Estimates, from a fitted model

For each compound: ML-estimated band gap [eV]; ML-estimated thermal conductivity [W/(m K)]; ML-estimated atomic volume Ω [Å³]; ML-estimated Debye characteristic temperature [K]
Ca2SmZnP3O8: 5.04, 1.73, 13.41, 440
potassium rubidium osmium bromide K1.2Rb0.8OsBr6: 1.70, 0.56, 32.0, 110
Bi4Cl0.99Br0.01I3O4: 1.79, 0.89, 23.0, 160
K3PS2.94O0.06Se: 3.04, 0.72, 28.3, 200
Cs3Nb2AsS11: 2.01, 0.77, 28.2, 180
Gd20I4O63W12: 3.49, 1.84, 14.24, 330
Mn0.62Zn0.38GeN2: 2.60, 9.5, 11.90, 530
lead chromium gallium selenide Pb2CrGaSe5: 1.05, 0.66, 25.5, 180
KGaSeO: 3.13, 2.05, 22.1, 250
Ag2Zn3S4: 2.45, 1.11, 19.88, 260
Ag2HgSnTe4: 0.33, 0.80, 32.4, 150
Sr3Fe2S5I2: 1.32, 1.62, 26.3, 230
FeCs0.2Cu1.8GeSe4: 1.31, 1.68, 22.9, 230
CsCr(SnSe3)2: 1.18, 0.62, 29.5, 160
potassium neodymium oxide KNdO2: 5.07, 4.03, 17.65, 370
barium praseodymium selenide BaPr2Se4: 2.13, 1.05, 28.6, 220
iron gallium oxide Fe0.09Ga1.91O3: 4.23, 8.8, 10.56, 560
TbTa0.98Nb0.02N2O: 1.99, 3.59, 12.32, 440
nickel molybdenum titanium oxide Ni3Mo1.95Ti0.05O7: 1.55, 6.0, 10.27, 480
CdSiN2: 3.15, 14.3, 11.79, 560
BaCaGeS4: 3.40, 1.20, 25.7, 250
Cd0.75SeZn0.25: 1.84, 3.36, 26.7, 200
Rb3Bi2I0.45Br8.55: 2.43, 0.248, 37.6, 130
Ho2ZnS4: 2.83, 2.77, 23.5, 280